Neural-network predictions (not simulated directly):

| crystal | space group | system | theory | remark | result |
|---|---|---|---|---|---|
| Na2CuSbTe4 | F-43m | - | ML-HSE06 | - | estimated E$_{g}$ 0.0 eV |
| AgCd2GaS4 | I-42m | Sn on Ga's site | ML-r2SCAN with HSE06 band edges | further charges may be stable | (1+/0) thermodynamic transition level above the valence band edge 1.9 eV |
| crystalline ZrAlN$_{2}$–amorphous HfO$_{2}$ interface | - | - | ML-r2SCAN | a learned potential made the glass; this method failed a lab check | effective work function of the metal on the dielectric 3.4 eV |
| Nb(110) bonded to B-type pentoxide-type Ta$_{2}$O$_{5}$(100) | - | - | ML-r2SCAN+rVV10 | this method failed a lab check | work of interfacial separation per unit area 2.4 J/m^2 |
| orthorhombic chromium oxide bromide | Pmmn | T = 300 K | ML-r2SCAN+U+rVV10 | - | isotopically pure lattice thermal conductivity 22 W/mK |
| W(110) bonded to V-terminated A15-type V$_{3}$Si(111) | - | - | ML-r2SCAN+rVV10 | this method failed a lab check | work of interfacial separation per unit area 4.9 J/m^2 |
| tetragonal CuAgAl$_{6}$ (001) | P4/mmm | - | ML-r2SCAN | - | γ$_{surf}$ 1.0 J/m^2 |
| cubic NaIn$_{2}$S$_{3}$Cl | P4$_{3}$32 | - | ML-HSE06 | - | estimated E$_{g}$ 3.0 eV |
| monoclinic Ta$_{2}$Pd$_{5}$Au$_{5}$ | C2/m | - | ML-r2SCAN+rVV10 | - | shear modulus G 64 GPa |
| film of MoPt$_{2}$Si$_{3}$ on InP(100) | - | - | ML-r2SCAN with HSE06 band edges | this method failed a lab check | Φ$_{Bn}$ 0.4 eV |
| amorphous Ti46Sb33Y21 oxide | - | - | ML-r2SCAN | a learned potential made the glass | energy of formation -2.7 eV per atom |
| hexagonal aluminium | P6$_{3}$/mmc | dilute Ir impurity | ML-r2SCAN | - | impurity solution energy relative to its pure element -2.2 eV |
| tetragonal Rb$_{2}$MgNiF$_{6}$ | P4/mmm | - | ML-HSE06 | - | estimated E$_{g}$ 6.5 eV |
| monoclinic Ni$_{7}$CoTa$_{16}$O$_{48}$ | C2/m | - | ML-r2SCAN+U | without LO-TO splitting | top zone-centre optical mode 909 cm⁻¹ |
| tetragonal cobalt monoboride (101) | I4$_{1}$/amd | - | an ML model of the study of adsorption in HSE06+D4 (starting from r2SCAN's structures) | - | E$_{ads}$(H) from HSE06+D4 -0.5 eV |
| Ge$_{6}$S$_{88}$Te$_{6}$ glass | - | - | ML-r2SCAN with HSE06's shift | a learned potential made the glass; this method failed a lab check | estimated optical band gap (Tauc) 2.0 eV |